| crystal | symmetry | case | functional | remark | result |
|---|---|---|---|---|---|
| PtZr₇O₁₆ | P1 | - | ML-r2SCAN meta-GGA | - | bulk elastic modulus 201 GPa |
| Mg₂ZnSe₂S | Cmc2₁ | chromium atom occupying a zinc lattice site (Cr_Zn) | ML-HSE06 hybrid DFT | further charges may be stable | trap level E_t − E_v (+/0) 0.94 eV |
| Zn2SnSiP4 | I-4 | Sb on Sn's site | ML-DD-RSH-CAM | further charges may be stable | trap level E_t − E_v (0/-) 1.93 eV |
| 1L-BiOCl supported on Au(100) | - | - | ML-r²SCAN+rVV10 | - | energy per unit area to separate the interface into unrelaxed slabs 0.40 J/m^2 |
| film of NbBO₄(100) on cubic GeTe(111) | - | - | ML-r²SCAN+rVV10 with HSE06 band edges | - | VBO (NbBO₄ − GeTe) -4.09 eV |
| Rh₆Ge₂Si | P-62m | - | ML-r2SCAN meta-GGA | - | Drude plasma frequency 3.04 eV |
| Rh₃IrAs | P6₃/m | (11-20) surface | ML-r2SCAN meta-GGA | - | surface energy σ 1.79 J/m^2 |
| SrLa2Ni5P4Pd | I4122 | - | ML-r2SCAN meta-GGA | - | resistivity ρ at 300 K 51 μΩ-cm |